# Machine-learning estimates for possibly hypothetical materials (not calculations)

With ML-DFT-r2SCAN, we obtain for Ag4Ba2Ca3 in P21/c an elastic constant (C33) of 42 GPa.
Calculations on Al3FeLa12Mg3Rh3 in C2/m with ML-DFT-r2SCAN yield a wavelength (dip in reflectance) of 458 nm.